Surrogate-model predictions

Ir(001)/BaO-terminated cubic perovskite-type BaTiO3(001) stack; ML-predicted r2SCAN+rVV10 (remark: this method failed a lab check: a work of adhesion's change between two substrates); work of separation W_sep: 1 J m⁻²
I41/amd Sn(110) on Im-3m W(110); ML-predicted r2SCAN+rVV10; work of separation W_sep: 3.2 J m⁻²
Gd3NbO7(100) on MgCN2(11-20); ML-predicted r2SCAN+rVV10; work of separation W_sep: 1.4 J m⁻²
ZrB2(10-11) on Tm(0001); ML-predicted r2SCAN+rVV10; work of separation W_sep: 3.3 J m⁻²
Au(001)/rhenium trioxide-type ReO3(110) stack; ML-predicted r2SCAN+rVV10 (remark: this method has passed no lab check, and failed one on pairs that react); work of separation W_sep: 0.5 J m⁻²
P4/nmm LaSF(001) on F-43m TiNiSn(100); ML-predicted r2SCAN+rVV10; work of separation W_sep: 2.1 J m⁻²
I4/mcm Ni2B(101) on C2/c LaNbO4(22-1); ML-predicted r2SCAN+rVV10 (remark: this method failed a lab check: work of separation); work of separation W_sep: 1.3 J m⁻²
ZrIr3(100) on MgCu2(100); ML-predicted r2SCAN+rVV10; work of separation W_sep: 3.9 J m⁻²
Ba(110)/HfO2(001) (tetragonal zirconia type) stack; ML-predicted r2SCAN+rVV10 (remark: this method failed a lab check: a work of adhesion's change between two substrates); work of separation W_sep: 1.3 J m⁻²
PdSi(101) on Sr4P2O(110); ML-predicted r2SCAN+rVV10 (remark: this method failed a lab check: work of separation); work of separation W_sep: 1.2 J m⁻²
Ti3AlN(111) on trigonal GeO2(10-10); ML-predicted r2SCAN+rVV10 (remark: this method failed a lab check: work of separation); work of separation W_sep: 4 J m⁻²
Sn(110) on rhombohedral Al2O3(0001); ML-predicted r2SCAN+rVV10 (remark: this method failed a lab check: work of separation); work of separation W_sep: 0.7 J m⁻²